These calculated values have been blurred a little, so none is exact.

The approximate r2SCAN Em in the (2 0 -1) plane (upper bound) for Cl_i diffusion in gallium sesquioxide (Ga2O3) (No. 12, β-phase, q = +1) is 1.66 eV.
The Em in the (0 1 0) plane (upper bound) that approximate r2SCAN assigns to Mn_i diffusion in hafnium(IV) oxide (HfO2) (No. 29, polar orthorhombic, q = +3, unpaired electrons: 4) (remark: r2SCAN's barrier changed by +0.44 eV from the smaller supercell to the larger, so it may not be converged in the cell's size) is about 2.8 eV.
[approximate r2SCAN] The Em in the (0 1 0) plane (upper bound) for N_i diffusion in hafnium(IV) oxide (HfO2) (No. 29, polar orthorhombic, q = -3) (remark: r2SCAN's barrier changed by -0.35 eV from the smaller supercell to the larger, so it may not be converged in the cell's size) is about 1.66 eV.
For the Em in the (1 0 0) plane (upper bound) of C migration by the vacancy mechanism in ZrO2 (P21/c, monoclinic, on O's site, paired with a vacancy of O, charge 0), approximate r2SCAN yields 3.3 eV.
In approximate r2SCAN, the upper bound to the energy barrier for migration in three dimensions associated with vacancy-mediated Ge diffusion on the Si sublattice in titanium disilicide (TiSi2) (No. 70, C54) is about 0.7 eV.
